Estimated by a model fitted to DFT

ML-estimated HSE06 predicts that substitutional Ge on the Ga sublattice paired with Mo substituting for Ga in wurtzite GaN (P63mc) has a binding energy (positive if they attract) (between neutral defects) of 0.06 eV.
ML-predicted HSE06 predicts that As at a site normally held by Si as a nearest neighbour of substitutional In on the C site in 4H-SiC (remark: shallow levels aren't counted) has a thermodynamic charge transition level (+1/0) from the valence band of 1.08 eV.
ML-estimated HSE06 gives Ni on Ti's site next to Se on O's site in anatase TiO2 a defect-pair binding energy for Ni_Ti(-2) + Se_O(0) → Ni_Ti–Se_O(-2) of 0.49 eV.
ML-estimated HSE06 predicts that a nearest-neighbor pair of Y substituting for Zr and S at an O site in monoclinic ZrO2 has a reaction energy gain for S_O(+6) + Y_Zr(-1) → S_O–Y_Zr(+5) of 1.42 eV.
estimated HSE06 gives a complex of substitutional Sr on the Si sublattice and a Zr_Si substitution in α-quartz SiO2 (remark: shallow levels aren't counted) a (-1/-2) level measured from the valence band maximum of 3.59 eV.
surrogate HSE06 gives a complex of O occupying one N site and a single Zr atom replacing Si at nearest-neighbour separation in beta-Si3N4 (P63/m) (remark: shallow levels aren't counted) a thermodynamic charge transition level (+1/-1) from the valence band of 3.73 eV.
estimated HSE06 predicts that mobile interstitial Zr in charge state +4 in Sc2O3 (bixbyite) has a long-range migration barrier of 2.36 eV.
ML-predicted r2SCAN predicts that Si on interstitial sites in charge state +2 in La2O3 (P-3m1) (hexagonal) has an energy barrier for diffusion (excluding formation) of 1.66 eV.
ML-estimated HSE06 gives the first-neighbour pair formed by a single Ba atom replacing Hf and one Cr atom in an interstitial position in monoclinic HfO2 (P21/c) (remark: shallow levels aren't counted) a transition level above valence band (0/-1) of 3.35 eV.
surrogate HSE06 gives Ag on Si's site next to interstitial Cu in diamond cubic Si (Fd-3m) a binding energy (positive if they attract) (Ag_Si(0) + Cu_i(+1) → Ag_Si–Cu_i(+1)) of 0.61 eV.
surrogate HSE06 gives P on O's site next to Sn on In's site in bixbyite In2O3 (remark: shallow levels aren't counted) a location of ε(+2/0) above the valence band edge of 1.65 eV.
ML-predicted HSE06 predicts that Re on the W sublattice in the first coordination shell of a single Be atom replacing W in tungstenite (WS2) (P63/mmc) has a binding energy for all-neutral constituents of 1.47 eV.
surrogate HSE06 gives Y on interstitial sites carrying total charge +3 in ZnO (P63mc) (wurtzite) a rate-limiting migration barrier of 1.18 eV.
ML-estimated HSE06 gives a C_As substitution beside substitutional B on the Al sublattice in zinc-blende AlAs an equilibrium binding energy at mid-gap of -0.37 eV.
ML-HSE06 gives P on O's site next to Ti on Ga's site in β-Ga2O3 a binding energy (positive if they attract) (between neutral defects) of 1.38 eV.
ML-estimated HSE06 gives an empty O lattice site and an extra Li atom between lattice sites side by side in α-SnO (P4/nmm) a binding energy (Fermi level at the valence band's top) of -0.02 eV.
surrogate HSE06 gives Mo at an Al site beside Ge at an Al site in wurtzite AlN a binding energy (positive if they attract) (between neutral defects) of 1.2 eV.
estimated HSE06 gives Sn on Ge's site next to interstitial Na in diamond-cubic Ge (Fd-3m) a binding energy (positive if they attract) (Fermi level at mid-gap) of 0.04 eV.
surrogate HSE06 gives diffusing Fe interstitials [0] in rhombohedral YOF a migration barrier of 1.62 eV.
surrogate r2SCAN predicts that migration of interstitial C in Y3Al5O12 (Ia-3d) (garnet, charge 0) has a hopping barrier for long-range diffusion of 1.32 eV.
ML-predicted HSE06 predicts that Fe on Zn's site next to a vacancy of Zn in crystalline InGaZnO4, with Ga and Zn ordered in rows (remark: shallow levels aren't counted) has a E(+2/0) − E_VBM of 0.82 eV.
ML-predicted HSE06 gives a nearest-neighbor pair of an extra, interstitial N atom and K replacing an Al atom in α-Al2O3 (remark: shallow levels aren't counted) a ε(0/-1) above the valence band maximum of 2.42 eV.
estimated HSE06 predicts that Ga on P's site next to P on In's site in zinc-blende InP has a binding energy at E_F = mid-gap of 1.77 eV.
estimated HSE06 gives Sb on Sn's site next to interstitial Ni in rutile SnO2 (remark: shallow levels aren't counted) a depth of the +2/+1 level below the CBM of 0.82 eV.